Properties predicted by machine learning for real and hypothetical materials (not simulated directly)

compound & space group & theory & optical permittivity ε_opt \\
\hline
As₆CaO₂₄Zr₄ & R3̄ & ML-r²SCAN & 3.0 \\